Machine-learning estimates, not calculations

| formula | system | method | result |
|---|---|---|---|
| α-Al2O3 | Si_Al-Ta_Al complex | surrogate HSE06 | binding energy (positive if they attract) (Si_Al(+1) + Ta_Al(-1) → Si_Al–Ta_Al(0)) 1.59 eV |
| wurtzite AlN | C on Al's site next to Fe on Al's site | surrogate HSE06 | binding energy with pair and constituents neutral 1.79 eV |